Learned estimates of DFT results for possibly hypothetical materials

ML-r2SCAN run on Ga3Mg2 (space group P-3m1) finished: minimum Drude plasma frequency over polarization directions = 6.84 eV
ML-r2SCAN run on Al2PtHf (space group P4/mmm) finished: minimum Drude plasma frequency over polarization directions = 4.71 eV
ML-r2SCAN run on Ag7Mg16HfSr7Ge8H (space group P-3) finished: minimum Drude plasma frequency over polarization directions = 0.97 eV
ML-r2SCAN run on Pt9Co6Fe3Ga12ZnMn5 (space group P-4m2) finished: minimum Drude plasma frequency over polarization directions = 3.96 eV
ML-r2SCAN+rVV10 run on Ce5AlS4 (space group I4/m) finished: minimum Drude plasma frequency over polarization directions = 1.91 eV
ML-r2SCAN run on Sn9Sc2Ca5Sr (space group Pnnm) finished: minimum Drude plasma frequency over polarization directions = 1.17 eV
ML-r2SCAN run on Ba2AgZn4Sc3 (space group P-4m2) finished: minimum Drude plasma frequency over polarization directions = 1.61 eV
ML-r2SCAN run on Pt4NiCo4 (space group C2/m) finished: minimum Drude plasma frequency over polarization directions = 5.02 eV